Rough figures, taken from calculations and perturbed at random

{"formula": "wurtzite beryllium monoxide", "case": "diffusion of interstitial Ar, net charge 0", "xc": "approximate HSE06 hybrid DFT", "energy barrier for three-dimensional migration [eV]": 1.12}
{"formula": "orthorhombic yttrium(III) fluoride", "case": "diffusion of interstitial Pd, net charge 0", "xc": "approximate r2SCAN meta-GGA", "migration barrier Em in the [0 1 0] direction [eV]": 0.65}
{"formula": "monoclinic hafnium(IV) oxide", "case": "diffusion of interstitial Fe, triply positive, unpaired electrons: 3", "xc": "approximate r2SCAN meta-GGA", "remark": "If the spin changes on the way, to 5 unpaired electrons, the barrier in r2SCAN could be as low as 3.09 eV; If the spin changes on the way, to 5 unpaired electrons, the barrier in HSE06 could be as low as 2.86 eV", "energy barrier for three-dimensional migration [eV]": 3.76}
{"formula": "La2O3", "sg": "P-3m1", "case": "Au migration by the interstitial mechanism, hexagonal, charge +1", "xc": "approximate r2SCAN meta-GGA", "E_mig within the (0 0 1) plane [eV]": 0.1}
{"formula": "Sc2O3", "sg": "Ia-3", "case": "La migration by the interstitial mechanism, bixbyite, charge +3", "xc": "approximate r2SCAN meta-GGA", "energy barrier for three-dimensional migration [eV]": 2.76}
{"formula": "zinc-blende aluminium arsenide", "case": "diffusion of interstitial B, singly negative", "xc": "approximate r2SCAN meta-GGA", "energy barrier for three-dimensional migration [eV]": 0.2}
{"formula": "β-gallium sesquioxide", "case": "diffusion of interstitial S, net charge 0", "xc": "approximate HSE06 hybrid DFT", "migration barrier Em in the [0 1 0] direction [eV]": 0.77}